Source of all values: a machine-learned model estimating the named method's output, not calculations or measurements. Some random noise has been added.

With exchange and correlation described by ML-r2SCAN, the segregation energy (energy change on moving the dopant from inside the semiconductor to its most stable interface site) for one N atom in an interstitial position at the junction of PdSi and Si(110) (remark: an idealized interface) is -1.2 eV.
The ML-r2SCAN data give the interface segregation energy for an extra vanadium atom between lattice sites where Mo3Ge (A15) meets Si(110) (remark: an idealized interface) as -2.69 eV.
Note that the ML-HSE06 pairing energy (isolated neutral defects minus neutral pair, positive if bound) for interstitial Li and the C interstitial on neighbouring sites in In0.5Ga0.5As, with In and Ga in alternate (001) planes (the real alloy is mostly random) is 0.1 eV.
We consider a pair of adjacent defects in monolayer MoSe2 comprising an extra vanadium atom on the monolayer and an extra Na atom on the monolayer (remark: all defects neutral), for which the ML-HSE06 binding energy is -0.1 eV.
Applied to a vacancy decorated with one N and two As on adjacent substitutional sites in germanium, ML-HSE06 gives the total binding energy (neutral cluster relative to all its separate neutral parts, positive if bound) as 4.9 eV.
